Properties predicted by machine learning for real and hypothetical materials

crystal; space group; method; predicted bandgap [eV]
orthorhombic TaMnB₂; Pnma; ML-DFT-PBEsol; 0.00